Predictions of a model fitted to DFT for known or invented materials

At the ML-r2SCAN level, ZnGa2GeN4 (I-42m) (300 K) shows a monoisotopic lattice thermal conductivity of 102 W m⁻¹ K⁻¹. According to ML-r2SCAN+rVV10, FrAsP2Se5S2 (P-1) (300 K) has a monoisotopic lattice thermal conductivity of 0.45 W m⁻¹ K⁻¹. At the ML-r2SCAN+U level, ZnMn3Nb2O9 (P-1) (300 K) shows a monoisotopic lattice thermal conductivity of 2.67 W m⁻¹ K⁻¹. According to ML-r2SCAN+rVV10, K4Cu2SbAs (Amm2) has a directionally averaged lattice thermal conductivity κl at 300 K for a monoisotopic composition (Peierls–Boltzmann equation, r2SCAN) of 1.04 W m⁻¹ K⁻¹. According to ML-r2SCAN+rVV10, Sr2CaSb2 (Cmc21) (300 K) has a monoisotopic lattice thermal conductivity of 1.21 W m⁻¹ K⁻¹. According to ML-r2SCAN, Ba2Ag3TcO6 (Pmn21) (300 K) has a monoisotopic lattice thermal conductivity of 1.00 W m⁻¹ K⁻¹. According to ML-r2SCAN+U, ErScTeO6 (P-31c) (300 K) has a monoisotopic lattice thermal conductivity of 9.1 W m⁻¹ K⁻¹. At the ML-r2SCAN level, Ca8AlO2F15 (P42/nmc) (300 K) shows a monoisotopic lattice thermal conductivity of 3.7 W m⁻¹ K⁻¹. At the ML-r2SCAN+rVV10 level, sodium yttrium chloride (Na3YCl6) (P21/c) (300 K) shows a monoisotopic lattice thermal conductivity of 0.56 W m⁻¹ K⁻¹. At the ML-r2SCAN level, Ta2FePtPb2 (I-42d) (300 K) shows a monoisotopic lattice thermal conductivity of 7.9 W m⁻¹ K⁻¹. According to ML-r2SCAN, Cu2InO4 (I41/a) (300 K) has a monoisotopic lattice thermal conductivity of 9.3 W m⁻¹ K⁻¹. At the ML-r2SCAN+U level, PdNbAsO6 (P-31c) (300 K) shows a monoisotopic lattice thermal conductivity of 6.7 W m⁻¹ K⁻¹. At the ML-r2SCAN level, Sr2Bi2Te5 (P-3m1) shows a directionally averaged lattice thermal conductivity κl at 300 K for a monoisotopic composition (Peierls–Boltzmann equation, r2SCAN) of 1.55 W m⁻¹ K⁻¹. At the ML-r2SCAN+rVV10 level, LiLuTeS (R3m) (300 K) shows a monoisotopic lattice thermal conductivity of 3.06 W m⁻¹ K⁻¹. At the ML-r2SCAN level, Sr3Y4Ho6Mo3O30 (P-1) (300 K) shows a monoisotopic lattice thermal conductivity of 2.36 W m⁻¹ K⁻¹. According to ML-r2SCAN+rVV10, Cs3Y2BiSe6 (C2/m) (temperature: 300) has a directionally averaged lattice thermal conductivity κl at 300 K for a monoisotopic composition (Peierls–Boltzmann equation, r2SCAN) of 1.39 W m⁻¹ K⁻¹.